Calculated results with some random noise added

[approximate DFT-r2SCAN] GaP (gallium(III) phosphide), K hopping between interstitial positions, q = +1: migration barrier (in all three dimensions) = 0.83 eV